ML-DFT (r2SCAN) gives the Sr-Al-Au-In compound Sr2Al4Au3In (P-4m2) an optical reflectivity R at 450 nm of 52.2 %.

ML-DFT (r2SCAN) predicts that the chromium cobalt nitride CrCo5N (P4/mmm) has an ε2^inter(3 eV) of 19.3.

ML-DFT (r2SCAN) predicts that AgGe2AsS6 (C2/c) (at 300 K) has a 100 × κC/(κP + κC) of 35.3.

ML-DFT (r2SCAN) gives the Sr-La-Mg-Zn compound SrLa3Mg3Zn9 (P4/nmm) a T_vis of a 10 nm film of 22.4 %.